Approximate values: calculated results with some random noise added.

If approximate HSE06 is used for N_O–V_Sn in α-tin monoxide (P4/nmm), the resulting binding energy (E_F at the CBM, positive if bound) is about -1.13 eV.
Result for the WTeS/W0.5Mo0.5Te2 vdW heterojunction, approximate r2SCAN+rVV10 with HSE06 band edges level, conduction-band offset (WTeS minus Mo0.5W0.5Te2): about -0.9 eV.
Method: approximate r2SCAN+rVV10 with HSE06 band edges; property: valence-band offset (BP minus MoS2); structure: F-43m BP(111)B on P63/mmc MoS2(0001); value: 1.17 eV.
Based on approximate HSE06, the binding energy (V_Al′′′ + V_As^{•} → (V_Al-V_As)′′, positive if bound) for V_Al–V_As in B3 aluminum arsenide (remark: v_Al can rearrange into a lower defect) is estimated at 2.23 eV.
Approximate dielectric-dependent hybrid + SOC puts the valence-band offset (KNbO3 minus Ba0.5Pb0.5SnO3) for KNbO3/Ba0.5Pb0.5SnO3 on PrScO3(001) at about 0.1 eV.
What does approximate HSE06 give for the binding energy (Ge_Si^{×} + Cu_i′ → (Ge_Si-Cu_i)′, positive if bound) of Ge_Si–Cu_i in low quartz (silica) (remark: the host may rearrange around Ge_Si–Cu_i(-1); the host may rearrange around Cu_i(-1))? about 1.86 eV.
Approximate PBE0 puts the binding energy (N_O^{×} + S_O^{•} → (N_O-S_O)^{•}, positive if bound) for N_O–S_O in quartz (silica) (P3221) at 1.6 eV.
For reference, the approximate r²SCAN unrelaxed W_ad for crystalline W on an a-HfO2 substrate, with 4.5 O/nm² at the interface (remark: a learned potential made the glass) is about 3.73 J/m².
Applied to the In0.5Ga0.5As0.625Sb0.375/GaSb heterojunction on a (001) GaSb substrate, approximate HSE06 + SOC gives the valence-band offset (In0.5Ga0.5As0.625Sb0.375 minus GaSb) as -0.2 eV.
If you need the electron barrier height for a Ti(11-20) contact to antimonene monolayer (remark: the sheet didn't stay whole; this method failed a lab check: a barrier's change between two contacts, against spectra), approximate r2SCAN+rVV10 with HSE06 band edges gives about 1.08 eV.
Q: What is the approximate HSE06 binding energy (neutral defects, positive if bound) for P_Te–H_i in zinc-blende ZnTe? A: 2.99 eV.
With approximate r2SCAN with HSE06 band edges, the hole barrier height for Sr on GaP(001) (remark: this method failed a lab check: a barrier's change between two contacts on one III–V crystal; this method failed a lab check: a barrier's change between two nitrides or other such compounds on Si or Ge) is 1.3 eV.
[approximate r2SCAN+rVV10 with HSE06 band edges] The valence-band offset (GeI2 minus HgI2) for the HgI2/GeI2 vdW heterojunction (remark: this method failed a lab check: barrier for holes) is about 0.5 eV.
[approximate r2SCAN+rVV10 with HSE06 band edges] The valence-band offset (In4Sn3O12 minus BaBr2) for P-1 In4Sn3O12(001) on Pnma BaBr2(001) is -1.16 eV.
